Approximate values from a learned model for possibly hypothetical materials (not simulated directly):

[ML-DFT (PBEsol)] (110) RuSn3Y surface (I4mm): surface energy = 0.96 J/m²
[ML-r²SCAN+rVV10] Ni(111) on TaN-ended Ta2N(11−21) (ε-Fe2N structure) (remark: this method failed a lab check): work of separation = 4.44 J/m²
[ML-DFT (r2SCAN)] SrGaScO4 (Pnma): bulk modulus = 138 GPa
[ML-DFT (r2SCAN)] AuGe6In2Ni8Pd3 (Pm): predicted band gap = 0.00 eV
[ML-RPBE] (0001) AgB4Ni3 surface (P-6m2): adsorption energy of Cl by RPBE = -0.78 eV
[ML-HSE06+SOC] CdSe/In0.5625Al0.4375As on InP(110) (remark: this method failed a lab check): hole barrier from the first layer into the second = -0.52 eV
[ML-DFT (r2SCAN)] (102) dibarium trisilicate surface (P21/c): ionization potential = 4.46 eV
[ML-r²SCAN with hybrid band edges] GaN/amorphous Zr0.8Sm0.2O1.38N0.35 interface (remark: a learned potential made the glass; this method failed a lab check; 4f levels left out): electron barrier = 0.95 eV
[ML-r²SCAN+U] hexavanadium tridecaoxide (Cm): bulk modulus = 164 GPa
[ML-r²SCAN+rVV10] amorphous Zn34Ag26Ga23Ti17 oxide (remark: a learned potential made the glass): Young's modulus = 82 GPa
[ML-r²SCAN+rVV10] a-Hf-B-Ge-O (cation ratio Hf:B:Ge = 49:40:11) (remark: a learned potential made the glass): density = 6.26 g/cm³
[ML-DFT (r2SCAN)] Ga6Si3Ti13Zr3 (I4/mcm): predicted band gap = 0.00 eV
[ML-r²SCAN+rVV10] BiCa3S (Pbcm) (remark: without LO-TO splitting): top optical phonon = 313 cm⁻¹
[ML-DFT (r2SCAN)] Y2W2O5 (Pbca): predicted band gap = 1.05 eV
[ML-DFT (r2SCAN)] Pd3Te8 (R-3m): resistivity at 300 K = 37.1 μΩ cm
[ML-DFT (r2SCAN)] FeOY (P4/nmm): predicted band gap = 0.00 eV
[ML-DFT (r2SCAN)] (211) Ga2Hf surface (Imma): work function = 4.26 eV
[ML-hybrid DFT (HSE06)] InAsO4 (Cmcm), neutral O vacancy, O-rich: defect formation energy = 2.32 eV
[ML-DFT (r2SCAN)] Ir4O6Sr (P4/mmm): resistivity at 300 K = 18.7 μΩ cm
[ML-HSE06+SOC] InAsP (P content 37.5%)/ZnCdSe (Zn content 50%) heterojunction (substrate: InAs(110)) (remark: this method failed a lab check): electron barrier from the first layer into the second = 0.24 eV
[ML-r²SCAN+rVV10] HfC (001)–RuAl (110) interface (remark: this method failed a lab check): work of separation = 3.04 J/m²
[ML-hybrid DFT (HSE06)] bismuth indate (Pna21), N dopant on an O site (remark: further charges may be stable): transition level above valence band (0/-1) = 1.09 eV
[ML-r²SCAN+rVV10] a-Sn-In-Nb-O (cation ratio Sn:In:Nb = 70:19:11) (remark: a learned potential made the glass): Young's modulus = 120 GPa
[ML-DFT (r2SCAN)] a-Al-Y-Si-O (cation ratio Al:Y:Si = 42:41:17) (remark: a learned potential made the glass): formation energy = -3.39 eV/atom